Machine-learning estimates, not calculations

At the surrogate r2SCAN+rVV10 level, P-62m TaN(10-11) on I4/mcm Hf2Ge(211) shows an interfacial work of separation of 3.8 J m⁻². At the surrogate r2SCAN+rVV10 level, I4/m Nb4N5(100)/I4/mcm Hf2Si(001) shows an interfacial work of separation of 4.1 J m⁻².